Estimated by a model fitted to DFT

Task: estimate the ML-r2SCAN+rVV10 result for Ti$_2$AlC(0001) grown on Nb$_3$Te(110).
Answer: work per unit area to separate the interface into two free surfaces 4 J m⁻²

Q: What does ML-r2SCAN+rVV10 give for Fm-3m Ag(110) on Pm-3m LaPd3(100)?
A: The work per unit area to separate the interface into two free surfaces is 2.3 J m⁻².

Q: What does ML-r2SCAN+rVV10 give for Pm-3m HoRh(110) on Im-3m Ta(100)?
A: The work per unit area to separate the interface into two free surfaces is 3.7 J m⁻².

Task: estimate the ML-r2SCAN+rVV10 result for t-ZrO$_2$(100) grown on BaO(100).
Answer: work per unit area to separate the interface into two free surfaces 1 J m⁻²

Q: What does ML-r2SCAN+rVV10 give for Pnnm Pd2B(110) on Fm-3m Co2MnSi(110)?
A: The work per unit area to separate the interface into two free surfaces is 3 J m⁻².

Task: estimate the ML-r2SCAN+rVV10 result for Hf(0001) grown on Li(111).
Answer: work per unit area to separate the interface into two free surfaces 1.8 J m⁻²

Task: estimate the ML-r2SCAN+rVV10 result for Pm-3n Nb3Au(100) on P63mc GaN(10-10) (remark: this method failed a lab check: work of separation).
Answer: work per unit area to separate the interface into two free surfaces 3.4 J m⁻²

Q: What does ML-r2SCAN+rVV10 give for TaP(101) grown on Os(10$\bar{1}$1)?
A: The work per unit area to separate the interface into two free surfaces is 5.2 J m⁻².